Estimates from a network trained on simulations (not first-principles results):

* ordered Zr0.75Ti0.25Ag (R-3m): ML-r2SCAN meta-GGA E_form 0.00 eV/atom
* GdGaGe2O7 (C2/m): ML-r2SCAN+U and HSE06 electronic dielectric constant 3.41